To the reader: each result here is what a machine-learned model estimates the named functional would give, not a calculation or measurement. Some random noise has been added.

We consider interstitial zirconium at the junction of Ru (hcp) and Si(110) (remark: an idealized interface), for which the ML-estimated r2SCAN best-site segregation energy is -2.7 eV.
ML-estimated HSE06 puts the binding energy (positive if they attract) (between neutral defects) for a substitutional lithium impurity adjacent to an oxygen interstitial (Li_Ge–O_i) in germanium at 1.7 eV.
System: interstitial cobalt in the interfacial region of VSi₂/Si(110) (remark: an idealized interface); functional: ML-estimated r2SCAN; segregation energy (final minus initial energy as the dopant leaves the semiconductor interior for the best interface site): -2.7 eV.
If you need the solute segregation energy (energy with the dopant at its preferred interface site less that with it in the semiconductor) for substitutional indium at the interface of a-Zn₀.₇Zr₀.₃O₁.₃ on Si(100) (remark: an idealized interface; a learned potential made the glass), ML-estimated r2SCAN gives 0.0 eV.
Our ML-estimated HSE06 estimate of the binding energy (positive if they attract) (between neutral defects) for a Cl<sub>i</sub>-Ga<sub>Ge</sub> pair in diamond-cubic germanium (Fd-3m) is 0.6 eV.
For reference, the ML-estimated r2SCAN+rVV10 relaxed work of adhesion for an interface holding a sheet density of 1.1e15 zirconium atoms per cm² between Pd(001) and Y₂SiO₅(1̄11) (remark: this method failed a lab check: a work of adhesion's change between two substrates) is about 1.82 J/m2.
For Ti-terminated Ti₅Si₃(101̄1) covered first with 2.5 atoms of manganese per square nanometre and then with Cu(111) (remark: this method has passed no lab check, and failed one on pairs that react), the ML-estimated r2SCAN+rVV10 work of separation (relaxed, with the impurity staying on whichever surface gives the lower energy) is 3.4 J/m2.
The short answer is that the ML-estimated HSE06 binding energy (positive if they attract) (between neutral defects) for Se on P's site next to interstitial Ta in zinc-blende InP (F-43m) is about -0.4 eV.
As for NiAl(110) on VSi₂(112̄1) with 3.8 atoms/nm² of hydrogen trapped beneath the film (remark: not checked against measurements), the work of separation (relaxed, with the impurity staying on whichever surface gives the lower energy) with ML-estimated r2SCAN comes out at about 1.80 J/m2.
Turning to an overlayer of Y(0001) on polar orthorhombic hafnia-type HfO₂(210) with a sheet density of 2.6e14 oxygen atoms per cm² at the buried interface (remark: this method failed a lab check: a work of adhesion's change between two substrates), the ML-estimated r2SCAN+rVV10 relaxed adhesion energy (work per area to split the interface, minimized over which surface keeps the impurity) amounts to 2.3 J/m2.
Checked the ML-estimated r2SCAN relaxed separation energy per unit area for Sn(100) deposited over nitrogen at a dose of 1.2e15 cm^-2 on Sc-terminated ScB₂(0001) (remark: not checked against measurements) and got 1.6 J/m2.
